Approximate values from a learned model (not calculations):

When CdInSbIr6Se12 (C2/m, monoclinic) is calculated with ML-DFT-r2SCAN, the reflectance at a wavelength of 450 nm is 44.1 %.
We ran ML-DFT-r2SCAN on TiPt2Ga2 (C2/m) and found that its reflectance at a wavelength of 450 nm is 51.6 %.
When nickel platinum germanide (Ni2Pt5Ge) (Pbam, orthorhombic) is calculated with ML-DFT-r2SCAN, the reflectance at a wavelength of 450 nm is 59.7 %.
We ran ML-DFT-r2SCAN on CaMgSn2Al2 (P-3m1) and found that its reflectance at a wavelength of 450 nm is 67.9 %.